{"formula": "Al2OsBa", "sg": "P21/m", "xc": "ML-r2SCAN meta-GGA", "crystal density [g/cc]": 6.5}
{"formula": "Ba2Si2Bi", "sg": "Pmc21", "xc": "ML-r2SCAN meta-GGA", "crystal density [g/cc]": 5.4}
{"formula": "Ge15As16P2S15", "sg": "P1", "xc": "ML-rev-vdW-DF2", "crystal density [g/cc]": 4.1}
{"formula": "Au5Rh4N4Si2", "sg": "P-1", "xc": "ML-r2SCAN meta-GGA", "crystal density [g/cc]": 12}
{"formula": "In2LaSr2Si2S", "sg": "R-3m", "xc": "ML-r2SCAN meta-GGA", "crystal density [g/cc]": 4.7}
{"formula": "U2PrO6", "sg": "Pbcn", "xc": "ML-HSE06 hybrid DFT", "crystal density [g/cc]": 9}
{"formula": "TiFe11Si", "sg": "P4/nmm", "xc": "ML-r2SCAN meta-GGA", "crystal density [g/cc]": 7.4}
{"formula": "Rb2ZnAs2", "sg": "Cmc21", "xc": "ML-r2SCAN+rVV10", "crystal density [g/cc]": 4.2}
{"formula": "Sn4PtCo", "sg": "C2/c", "xc": "ML-r2SCAN meta-GGA", "crystal density [g/cc]": 10}
{"formula": "Hf2RuSnC", "sg": "P4/mmm", "xc": "ML-r2SCAN meta-GGA", "crystal density [g/cc]": 12}
{"formula": "CrPt5", "sg": "P-3m1", "xc": "ML-r2SCAN meta-GGA", "crystal density [g/cc]": 19}
{"formula": "AuCoMn4P2", "sg": "P-6m2", "xc": "ML-r2SCAN meta-GGA", "crystal density [g/cc]": 8.0}